Formula; Space group; Theory; Elastic constant C44 [GPa]
Ca₂MgNiO₈Si₂; P3̄m1, no. 164; ML-DFT-r2SCAN; 69.7
Li₄PtRu₅Zn; P1, no. 1; ML-DFT-r2SCAN; 58.7
AuITe₂; Pmma, no. 51; ML-r2SCAN+rVV10; 15.0
Sr2Pd3ZnGe4; P-4m2; ML-DFT-r2SCAN; 37.4
C₆Ca₂MgN₆O₆; Pc, no. 7; ML-DFT-r2SCAN; 17.4
Ba5In4Ga4Si3Ag9; P4/nmm; ML-DFT-r2SCAN; 24.3
Na2MnV2Se3O3; P3m1; ML-DFT-r2SCAN; 20.7
CeNiPb; P6₃mc, no. 186; ML-DFT-r2SCAN; 38.6
Rh₅Zn₆; Immm, no. 71; ML-DFT-r2SCAN; 82.3
AsCsO₃Sr; P2₁3, no. 198; ML-DFT-r2SCAN; 12.2
BGaNW₃Zr₂; I4mm, no. 107; ML-DFT-r2SCAN; 131.8
BaBi₂Pt₂; C2/m, no. 12; ML-DFT-r2SCAN; 22.9
GaIrRh; C2/m, no. 12; ML-DFT-r2SCAN; 117.5
K₅P₃Si; Pnma, no. 62; ML-r2SCAN+rVV10; 12.1
MnNa₂Se₄Sn; I4̄2m, no. 121; ML-r2SCAN+rVV10 and PBEsol+U; 10.2
GeNaS₅Ta; P1̄, no. 2; ML-DFT-r2SCAN; 12.4
C6F7N3OS; P-1; ML-r2SCAN+rVV10; 7.5
BiNb₄PdPt₄W₆; R3̄m, no. 166; ML-DFT-r2SCAN; 57.1
Ag₄Au₅Ir; P4/mmm, no. 123; ML-DFT-r2SCAN; 49.3
B₄Ir₄Si; R3, no. 146; ML-DFT-r2SCAN; 89.9
Cu₉EuSn₄; I4/mcm, no. 140; ML-DFT-r2SCAN; 45.8
Ti3NbAg2C3; P-43m; ML-DFT-r2SCAN; 64.8
Na₃O₇Sr₄; Immm, no. 71; ML-DFT-r2SCAN; 37.2
FHNiO; P2₁2₁2₁, no. 19; ML-DFT-r2SCAN; 45.7